Surrogate-model predictions

Ti₃InN(100)/BaZrO₃(100) interface | estimated r²SCAN+rVV10 (remark: this method failed a lab check: work of separation) | separation work: 3.18 J m⁻²
K₂PdCl₆(111)/KDyS₂(0001) interface | estimated r²SCAN+rVV10 | separation work: 0.47 J m⁻²